Estimates from a network trained on simulations for materials that may not exist (not calculations).

* MnAlGeIr in #189: ML-r2SCAN lowest plasmon 19.8 eV